Crystal; Space group; System; Theory; Remark; Result
LiP2; P21/c; (001) surface; ML-r2SCAN meta-GGA; -; estimated band gap energy at the crystal face 0.76 eV
cubic Laves phase YPt2(100)/hexagonal MnAs(10-10); -; -; ML-r²SCAN+rVV10; -; shortest interatomic distance across the interface 2.45 Å
cadmium aluminum selenide; No. 82; -; ML-r2SCAN meta-GGA; -; maximum effective transverse piezoelectric stress constant of a clamped thin film 0.217 C/m2
Sr7Nb7In14Ge17; No. 129; -; ML-r2SCAN meta-GGA; -; absorption cross section per unit volume of a small sphere in water from 700 to 1350 nm 4.30 μm²/μm³
AlBi2ScO6; No. 146; -; ML-r2SCAN meta-GGA; -; estimated minimum direct band gap 3.54 eV
KTi5Pt3Pb2O7; No. 123; -; ML-r2SCAN meta-GGA; -; density ρ 8.32 g/cc
Ca3PdSi3; No. 5; -; ML-r2SCAN meta-GGA; -; C44 38.7 GPa
Li2ThS3; No. 12; -; ML-r²SCAN+SOC; -; valence-band spin-splitting constant 0.0000 eV Å
CoRhZnAl; F-43m; -; ML-r2SCAN meta-GGA; -; product of electrical resistivity ρ and carrier mean free path λ 15.5 ×10⁻¹⁶ Ω m²
FeLa2SeS3; No. 8; at 300 K; ML-r2SCAN meta-GGA; -; phonon thermal conductivity κph in grains of size 100 nm 1.18 W/(m·K)
Ni4SiIn10; R3m; -; ML-r2SCAN meta-GGA; -; C12 59 GPa
Tb4CoP2; Cmcm; -; ML-r2SCAN meta-GGA; -; bare intraband plasma frequency ħω_p 1.98 eV
BaCuO3; No. 2; -; ML-r2SCAN meta-GGA; -; estimated slope of the minimum direct gap vs. ln(V/V0) 0.72 eV
Sc2Ti2O7; No. 227; point defect Mg(Sc); ML-HSE06 hybrid DFT; further charges may be stable; transition level ε(0/-) measured down from the CBM 3.69 eV
Ta7Ti2AlRh10; No. 25; -; ML-r2SCAN meta-GGA; -; bare intraband plasma frequency ħω_p 3.84 eV
Y4HfMn3Co4O20; No. 1; -; ML-r²SCAN+U; -; cV(298 K) 0.469 J/g·K